Rough figures, taken from calculations and perturbed at random

Within approximate HSE06, La occupying one Zr site adjacent to the O vacancy in ZrSiO4 [I41/amd] is found to have a binding energy evaluated at the valence band's top of 0.58 eV.

Sr substituting for Hf next to W in place of one Hf atom in HfZrO4 [Pc] (an ordered alloy) was studied in approximate HSE06 (remark: the host may rearrange around Sr_Hf–W_Hf(+3); the host may rearrange around Sr_Hf(+1)), where its association energy for Sr_Hf(+1) + W_Hf(+2) → Sr_Hf–W_Hf(+3) equals 0.02 eV.

Ge migration by the interstitial mechanism in C [Fd-3m] (diamond-cubic, charge 0, unpaired electrons: 2) was studied in approximate r2SCAN (remark: If the spin changes on the way, to 0 unpaired electrons, the barrier in r2SCAN could be as low as 7.22 eV, or lower if opposite spins part; If the spin changes on the way, to 0 unpaired electrons, the barrier in HSE06 could be as low as 7.20 eV, or lower if opposite spins part), where its migration barrier (in all three dimensions) equals 7.57 eV.

Within approximate r2SCAN, the La_Ga–V_Ga complex, q = -3 in GaN [P63mc] (wurtzite) is found to have a long-range migration barrier (within the (0 0 1) plane) of 2.32 eV.

Within approximate HSE06, the F_C-N_i pair in 4H-SiC [P63mc] (remark: F_C–N_i can rearrange into a lower defect; N_i can rearrange into a lower defect) is found to have a neutral binding energy of 4.22 eV.

A complex of Ga in place of one Zr atom and Y substituting for Zr in monoclinic ZrO2 was studied in approximate HSE06, where its complex binding energy, Ga_Zr(-1) + Y_Zr(-1) → Ga_Zr–Y_Zr(-2) equals 0.02 eV.

Within approximate HSE06, substitutional Si on the Hf site and an empty Hf lattice site on neighbouring sites in zircon-type HfSiO4 (remark: the host may rearrange around Si_Hf–v_Hf(+2); the host may rearrange around Si_Hf–v_Hf(+1)) is found to have a ε(+2/+1) measured down from the conduction band edge of 6.75 eV.

A vacant Al site paired with one Hf atom in place of a host Al atom at nearest-neighbour distance in α-Al2O3 [R-3c] was studied in approximate HSE06, where its (-2/-3) level measured from the valence band maximum equals 8.05 eV.

A complex of Mg at a Sc site and N on the O site in bixbyite Sc2O3 was studied in approximate HSE06, where its ε(+2/+1) above the valence band maximum equals 2.39 eV.

Within approximate r2SCAN, B substituting Ga and migrating via a Ga vacancy with charge -3 in Ga2O3 (β-phase) is found to have a migration barrier (along [0 1 0]) of 2.04 eV.

Au substituting for Si as a nearest neighbour of P occupying one Si site in diamond cubic Si [Fd-3m] was studied in approximate HSE06 (remark: at or just beyond a band edge in HSE06), where its thermodynamic charge transition level (-1/-2) from the valence band equals 1.39 eV.

Within approximate HSE06, a complex of Ca substituting for Y and N substituting for O in C-type Y2O3 is found to have a thermodynamic +3/+2 level above the valence band of 1.35 eV.